Surrogate-model predictions

We ran estimated HSE06 on the nearest-neighbour pair of substitutional Al on the In site and Se at a site normally held by O in bixbyite In2O3 and found that its complex binding energy for total charge +6 is 1.16 eV. When an interstitial Cu atom immediately neighbouring substitutional Ca on the Mo site in 2H-MoS2 (P63/mmc) is calculated with ML-HSE06, the binding energy in the neutral charge state is 1.85 eV. We ran surrogate HSE06 on Al at a site normally held by Si and Zn substituting for Si on neighbouring sites in silicon and found that its binding energy (positive if they attract) (Al_Si(-1) + Zn_Si(+1) → Al_Si–Zn_Si(0)) is 1.16 eV. We ran ML-predicted HSE06 on interstitial Cr next to interstitial N in wurtzite GaN (P63mc) and found that its charge-conserving binding energy for Cr_i(+2) + N_i(+1) → Cr_i–N_i(+3) is 0.26 eV. When a complex of Hf replacing a Si atom and an I_O substitution in quartz (SiO2) (P3221) is calculated with ML-HSE06, the binding energy (positive if they attract) (Hf_Si(0) + I_O(+2) → Hf_Si–I_O(+2)) is 1.27 eV. We ran surrogate HSE06 on the Sb_Si-Zn_C complex in 4H-SiC and found that its binding energy, neutral complex from neutral partners is 2.89 eV. When interstitial F next to interstitial Li in C-type Y2O3 is calculated with ML-HSE06, the binding energy (positive if they attract) (between neutral defects) is 4.65 eV. We ran ML-estimated HSE06 on the first-neighbour pair formed by substitutional Ag on the Cd site and I on the Te sublattice in zinc-blende CdTe and found that its binding energy (positive if they attract) (between neutral defects) is 1.86 eV. We ran estimated HSE06 on the nearest-neighbour pair of the V_Zn defect and Ge on the Zn sublattice in zinc-blende ZnTe and found that its complex binding energy, Ge_Zn(+2) + v_Zn(-2) → Ge_Zn–v_Zn(0) is 1.27 eV. When titanium substituting for gallium beside titanium at a gallium site in β-Ga2O3 is calculated with estimated HSE06, the charge-neutral pair binding energy is 0 eV. We ran ML-HSE06 on the complex formed by In-site Nb and vanadium in an interstitial position in InGaZnO₄ (P2/m) (ordered alloy) and found that its binding energy (> 0 is attractive) for Nb_In²⁺ + vanadiumᵢ⁰ ⇌ (Nb_In–vanadiumᵢ)²⁺ is 0.29 eV. When Br on As's site next to Mo on Ga's site in cubic GaAs is calculated with estimated HSE06, the energy released by the reaction Br_As(0) + Mo_Ga(0) → Br_As–Mo_Ga(0) is 0.96 eV. We ran surrogate HSE on a vanadium interstitial defect adjacent to a substitutional Ti impurity at the Mg site in MgO and found that its complex binding energy ((Ti_{Mg}–vanadium_{i})′ from Ti_{Mg}× + vanadium_{i}× + e⁻, energy released on pairing) is 1.16 eV. We ran estimated HSE06 on the first-neighbour pair formed by a single Br atom replacing O and Li at a site normally held by Be in wurtzite BeO and found that its reaction energy gain for Br_O(+1) + Li_Be(-1) → Br_O–Li_Be(0) is 1.09 eV. When the Al_Si-V_Hf pair in hafnon (HfSiO4) is calculated with estimated HSE06, the binding energy (positive if they attract) (between neutral defects) is 1.17 eV. We ran ML-estimated HSE06 on a single Lu atom replacing Hf next to substitutional Be on the Hf site in monoclinic HfO2 and found that its complex binding energy with E_F at the host's own trapped hole's level is 0.96 eV. We ran ML-estimated HSE06 on the nearest-neighbour configuration of N at a site normally held by O and As substituting for O in romarchite (SnO) and found that its binding energy of the complex formed via As_O(-1) + N_O(-1) + h⁺ → As_O–N_O(-1) is 0.24 eV. When a defect pair of Ba on a lattice site and vanadium in an interstitial position in germanium-I is calculated with surrogate HSE06 hybrid DFT, the association energy for neutral pair from neutral constituents (positive = bound) is 1.5 eV. When the first-neighbour pair formed by Mn substituting for La and a vacancy left by a missing O atom in hexagonal La2O3 is calculated with ML-HSE06, the fixed-charge binding energy (q = +1) is 0.78 eV. We ran ML-estimated HSE06 on Ca on Sc's site next to In on Sc's site in bixbyite Sc2O3 and found that its E_B (neutral) is 0.12 eV. When Al on Sr's site next to La on Sr's site in tetragonal SrTiO3 is calculated with ML-predicted HSE06, the energy released by the reaction Al_Sr(+1) + La_Sr(+1) → Al_Sr–La_Sr(+2) is -0.11 eV. We ran ML-estimated HSE06 on interstitial Cu beside Ge at an Al site in corundum (Al2O3) and found that its binding energy of the +4 complex is -1.41 eV. We ran ML-HSE06 on an interstitial Cu atom and F substituting for O side by side in rutile TiO2 and found that its E_B (neutral) is 0.15 eV. We ran ML-HSE06 on Ga on Cu's site next to Zn on Cu's site in cuprite Cu2O and found that its fixed-charge binding energy (q = +2) is -0.36 eV. We ran ML-HSE06 on interstitial Cu next to interstitial vanadium (V, which isn't a vacancy) in zinc-blende InP (F-43m) and found that its pair binding energy (neutral pair from neutral constituents, isolated defects minus complex) is 0.41 eV. When a single Li atom replacing La paired with a single Cd atom replacing La at nearest-neighbour distance in rhombohedral LaAlO3 is calculated with surrogate HSE06, the binding energy (attraction positive) for Cd_La(0) + Li_La(+1) → Cd_La–Li_La(+1) is 0.73 eV. We ran ML-HSE06 on K on Si's site next to a vacancy of N in β-Si3N4 and found that its binding energy (positive if they attract) (between neutral defects) is 6.03 eV. We ran ML-predicted HSE06 on S occupying one N site as a nearest neighbour of In substituting for Al in wurtzite AlN and found that its reaction energy gain for In_Al(0) + S_N(0) → In_Al–S_N(0) is 0.2 eV. We ran estimated HSE06 on Ta on Zr's site next to interstitial Zr in monoclinic ZrO2 and found that its pair binding energy (Ta_Zr(+1) + Zr_i(+4) → Ta_Zr–Zr_i(+5)) is -0.48 eV. When the Ga-on-O substitution and a single Cu interstitial side by side in wurtzite ZnO is calculated with ML-predicted HSE06, the binding energy (positive if they attract) (Ga_O(-1) + Cu_i(+1) → Ga_O–Cu_i(0)) is 1.08 eV. When a Si vacancy defect paired with the vanadium interstitial in zinc-blende SiGe (ordered mixed crystal) is calculated with ML-HSE06 hybrid DFT, the binding energy E_b (positive = bound) for Fermi energy at mid-gap is 2.35 eV. When substitutional B on the Ge sublattice next to a Zn atom occupying a Ge site in hexagonal GeO2 is calculated with surrogate HSE06, the energy lowering upon pairing, B_Ge(-1) + Zn_Ge(-2) → B_Ge–Zn_Ge(-3) is -1.21 eV.